Q: What does ML-r2SCAN and PBEsol+U give for BaSc2AgAu3O6 in R3?
A: The high-frequency relative permittivity is 7.08.

Q: What does ML-r²SCAN give for Ca3In2P4 in C2/c?
A: The high-frequency relative permittivity is 8.6.

Q: What does ML-r²SCAN give for AlCu3SiHg3Te4S4 in #15?
A: The ε_∞ (r2SCAN) is 10.6.

Task: estimate the ML-HSE06 result for Sr3V9B6Te20 in #173.
Answer: high-frequency relative permittivity 9.9

Q: What does ML-HSE06 give for U3In6Fe6Mo3O31 in P-1?
A: The high-frequency relative permittivity is 5.38.

Q: What does ML-r2SCAN+U and HSE06 give for FeHfSbO6 in #163?
A: The high-frequency relative permittivity is 4.56.

Q: What does ML-HSE06 give for TaScO4 in #109?
A: The high-frequency relative permittivity is 4.43.

Q: What does ML-HSE06 give for Ba16Cd2Sn17W2O41 in #2?
A: The high-frequency relative permittivity is 5.09.

Q: What does ML-HSE06 give for RbInHfO4 in P21/m?
A: The high-frequency relative permittivity is 3.25.

Q: What does ML-r2SCANh give for Si2BAs in R3m?
A: The high-frequency relative permittivity is 10.3.

Task: estimate the ML-HSE06 result for BaGd2PtO5 in #127.
Answer: high-frequency relative permittivity 4.86

Task: estimate the ML-HSE06 result for Cd2CoTeO6 in #14.
Answer: high-frequency relative permittivity 4.28